The numbers that follow are not calculations or measurements: all are machine-learned estimates of what the specified method would give. Some random noise has been added.

The estimated HSE06 functional places the binding energy of the complex for neutral defects (positive = bound) for the N-Cu pair (N$_\text{F}$–Cu$_\text{Ca}$) in cubic CaF$_2$ at 2.7 eV.
For Ti(0001) on YF$_{3}$(001) (β-YF3 type) with 8.0e14 atoms/cm² of oxygen between them (remark: not checked against measurements), the relaxed separation work (lower of the values for leaving the impurity on the film or on the substrate) expected from estimated r²SCAN is about 1.2 J/m2.
Result for a single carbon atom replacing Si placed at the Ni$_{2}$B (relaxed from COD 1511265)-on-Si(111) interface (remark: an idealized interface), estimated r²SCAN level, best-site segregation energy (interface minus semiconductor interior): -0.6 eV.
The estimated r²SCAN data give the solute segregation energy (energy with the dopant at its preferred interface site less that with it in the semiconductor) for a single magnesium atom replacing Si at the interface between Sc$_{0.9}$Al$_{0.1}$O$_{1.5}$ and Si(001) (remark: an idealized interface; a learned potential made the glass) as -1.3 eV.
Property: impurity-modified work of separation; system: the Mo(110)/Mo-terminated Mo$_{2}$B(001) (CuAl2 type) junction incorporating 0.56 ML of boron (remark: not checked against measurements); estimated r²SCAN value: about 4.86 J/m2.
[estimated r²SCAN+rVV10] The relaxed work of adhesion for the Pt(111)-on-La-terminated La$_{2}$SiO$_{5}$(010) (X1 oxyorthosilicate type) interface carrying 9.7 boron atoms per square nanometre (remark: this method failed a lab check: a work of adhesion's change between two substrates) is about 2.1 J/m2.
The binding energy of the complex (neutral defects, energy cost of separating the pair) obtained with estimated HSE06 for Al on Si's site next to interstitial Sc in zinc-blende SiGe (F-43m, an ordered alloy) is 2.1 eV.
Within estimated HSE06, the pair binding energy (neutral charge states, negative if unbound) for the 1NN complex of an added nitrogen atom on top of the layer with one gold atom adsorbed on the sheet in monolayer WSe$_{2}$ comes to 0.3 eV.
With exchange and correlation described by estimated HSE06, the binding energy for neutral defects (isolated defects minus complex) for the vacancy–Pd complex (V_{P}–Pd_{Ga}) in zinc-blende GaP is 1.67 eV.
Within estimated HSE06, the Eb (neutral pair from neutral constituents, > 0 is attractive) for Mn on Si's site next to interstitial Al in diamond cubic Si (Fd-3m) comes to 2.7 eV.
